Surrogate-model predictions

Task: estimate the surrogate r²SCAN+rVV10 result for SnO(001) on top of Ta₃I₇(001).
Answer: separation work 0.2 J m⁻²

Q: What does surrogate r²SCAN+rVV10 give for MnBi(101̄0) on top of trigonal SiO₂(011̄1) (remark: this method failed a lab check: work of separation)?
A: The separation work is 0.56 J m⁻².

Q: What does surrogate r²SCAN+rVV10 give for ScAl₃(111) on top of Ba₂MgWO₆(111) (remark: this method failed a lab check: work of separation)?
A: The separation work is 1.79 J m⁻².

Q: What does surrogate r²SCAN+rVV10 give for I41/amd YSi2(101) on Cmcm NiB(110)?
A: The separation work is 2.81 J m⁻².

Task: estimate the surrogate r²SCAN+rVV10 result for CoAl(110) on top of Sr₂TiO₄(001) (remark: this method failed a lab check: work of separation).
Answer: separation work 0.9 J m⁻²

Task: estimate the surrogate r²SCAN+rVV10 result for FeSn(202̄1) on top of Tl(101̄0).
Answer: separation work 1.12 J m⁻²

Q: What does surrogate r²SCAN+rVV10 give for fcc Co(111) on top of BaTiSi₃O₉(0001) (remark: this method failed a lab check: work of separation)?
A: The separation work is 1.62 J m⁻².

Q: What does surrogate r²SCAN+rVV10 give for Sr(101̄1) on top of V₃Sn(110)?
A: The separation work is 2.08 J m⁻².

Task: estimate the surrogate r²SCAN+rVV10 result for TiTe₂(0001) on top of MnIr(112).
Answer: separation work 1.52 J m⁻²

Task: estimate the surrogate r²SCAN+rVV10 result for BaNbO₃(110) on top of ScPd₃(100).
Answer: separation work 1.72 J m⁻²

Task: estimate the surrogate r²SCAN+rVV10 result for TiSi₂(001) (Cmcm) on top of TbMg(100).
Answer: separation work 2.67 J m⁻²

Q: What does surrogate r²SCAN+rVV10 give for YNi₂(111) on top of CaBr₂(110) (remark: this method failed a lab check: work of separation)?
A: The separation work is 0.95 J m⁻².

Q: What does surrogate r²SCAN+rVV10 give for ZnCl₂(010) on top of RbH(110)?
A: The separation work is 1.05 J m⁻².

Task: estimate the surrogate r²SCAN+rVV10 result for CaMg₂As₂(0001) on top of cubic GeTe(111).
Answer: separation work 0.74 J m⁻²

Task: estimate the surrogate r²SCAN+rVV10 result for Pm-3m TlCl(100) on P4/nmm LaCuOS(001).
Answer: separation work 0.81 J m⁻²

Q: What does surrogate r²SCAN+rVV10 give for LaPd₃(110) on top of Ag(100)?
A: The separation work is 2.61 J m⁻².